# A fitted model's guesses for real and hypothetical materials (not simulated directly)

## MgGa2O4(1 1 2) in Imma, No. 74, from the bulk band edges
ML-r²SCAN results
ionization energy: 7.37 eV

## ZnO in P63mc, No. 186, F dopant on an O site
ML-r2SCAN with HSE06 band edges results
remark: further charges may be stable
transition level above valence band (+1/0): 2.48 eV